Machine-learning estimates, not calculations

[estimated r²SCAN+rVV10] tetragonal MoB(001) on tetragonal Ta₂Ni(101): work of separation W_sep = 5.12 J/m2
[estimated r²SCAN+rVV10] cubic PdCu₃(111) on tetragonal TaO₂(100): work of separation W_sep = 1.2 J/m2
[estimated r²SCAN+rVV10] cubic GaP(111)A on rhombohedral SbI₃(0001): work of separation W_sep = 0.51 J/m2
[estimated r²SCAN+rVV10] rhombohedral KErTe₂(0001) on monoclinic Ba₂TiO₄(001): work of separation W_sep = 0.77 J/m2